- Ca4CrN4 (space group No. 2): ML-DFT (r2SCAN) elastic tensor component C44 46.0 GPa
- La2Pd3AgGa4 (space group No. 115): ML-DFT (r2SCAN) elastic tensor component C44 30.1 GPa
- CaGeS3 (space group No. 62): ML-DFT (r2SCAN) elastic tensor component C44 24.8 GPa
- MgSi2P2W3 (space group C2/m): ML-DFT (r2SCAN) elastic tensor component C44 136.9 GPa
- RuSe2 (space group Pnnm): ML-DFT (r2SCAN) elastic tensor component C44 80.3 GPa
- Ho2Zr2O7 (space group No. 227): ML-DFT (r2SCAN) elastic tensor component C44 93.5 GPa
- SrIn2Ag2 (space group No. 6): ML-DFT (r2SCAN) elastic tensor component C44 19.2 GPa
- ZnV2Mo3C4 (space group Amm2): ML-DFT (r2SCAN) elastic tensor component C44 125.0 GPa
- YN (space group Fm-3m): ML-DFT (r2SCAN) elastic tensor component C44 127.5 GPa
- AgRhO2 (space group No. 194): ML-DFT (r2SCAN) elastic tensor component C44 16.5 GPa
- Ta6RuP (space group No. 200): ML-DFT (r2SCAN) elastic tensor component C44 87.5 GPa
- Sc2GeP (space group No. 160): ML-DFT (r2SCAN) elastic tensor component C44 57.2 GPa
- NbV2SiB (space group No. 115): ML-DFT (r2SCAN) elastic tensor component C44 157.2 GPa
- K3PaPu2S6 (space group No. 12): ML-r2SCAN+rVV10 elastic tensor component C44 28.2 GPa
- Sr2Ti2InSn3 (space group Cm): ML-DFT (r2SCAN) elastic tensor component C44 38.2 GPa
- Sr6Hf2NS (space group No. 225): ML-r2SCAN+rVV10 elastic tensor component C44 22.1 GPa